Estimates for ideal, clean interfaces

Within ML-estimated r2SCAN+rVV10, rock-salt TbN (100) with a chalcopyrite CuBS₂ (101) overlayer is found to have an ideal work of separation of 1.24 J/m2. tetragonal Co₂B (110) with a hexagonal Ru (101̄0) overlayer was studied in ML-estimated r2SCAN+rVV10, where its ideal work of separation equals 4.98 J/m2. tetragonal MoO₂ (001) with a trigonal SiTe₂ (0001) overlayer was studied in ML-estimated r2SCAN+rVV10, where its ideal work of separation equals 0.94 J/m2. marcasite-type OsSb₂ (010) with an orthorhombic Ag₂GeS₃ (010) overlayer was studied in ML-estimated r2SCAN+rVV10, where its ideal work of separation equals 0.88 J/m2. Within ML-estimated r2SCAN+rVV10, P21/m TaS3(10-2) on P63/mmc TiSe(10-10) is found to have an ideal work of separation of 0.88 J/m2. Within ML-estimated r2SCAN+rVV10, rhombohedral Sb₂Te₃ (0001) with a tetragonal Fe₂B (001) overlayer (remark: this method failed a lab check: work of separation) is found to have an ideal work of separation of 1.73 J/m2. Within ML-estimated r2SCAN+rVV10, hexagonal Hf₅Ge₃ (101̄0) with a β-Mo₂N (100) overlayer is found to have an ideal work of separation of 3.96 J/m2. hexagonal Hf (101̄0) with a cubic TiRu (100) overlayer was studied in ML-estimated r2SCAN+rVV10, where its ideal work of separation equals 5.33 J/m2. Within ML-estimated r2SCAN+rVV10, Im-3m Cr(110) on P4/mbm Hf3Ge2(100) is found to have an ideal work of separation of 3.37 J/m2. Within ML-estimated r2SCAN+rVV10, P4/mmm MnIr(110) on Fd-3m NdPt2(110) is found to have an ideal work of separation of 3.59 J/m2. marcasite-type NiSb₂ (101) with an orthorhombic YGe₃ (010) overlayer was studied in ML-estimated r2SCAN+rVV10, where its ideal work of separation equals 1.98 J/m2. R-3m KLaS2(10-14) on P-4m2 CdZnTe2(100) [zincblende (110)] was studied in ML-estimated r2SCAN+rVV10, where its ideal work of separation equals 0.45 J/m2. Within ML-estimated r2SCAN+rVV10, orthorhombic ZrTe₅ (010) with an A15 Nb₃Au (100) overlayer is found to have an ideal work of separation of 1.94 J/m2. R-3m PdCoO2(0001) on R3c BiAlO3(11-20) was studied in ML-estimated r2SCAN+rVV10 (remark: this method failed a lab check: work of separation), where its ideal work of separation equals 2.59 J/m2. Within ML-estimated r2SCAN+rVV10, tetragonal NbAs (103) with an orthorhombic NiSi (001) overlayer is found to have an ideal work of separation of 2.47 J/m2. Within ML-estimated r2SCAN+rVV10, Fm-3m ThN(100) on Pnma PtGe(001) is found to have an ideal work of separation of 2.27 J/m2.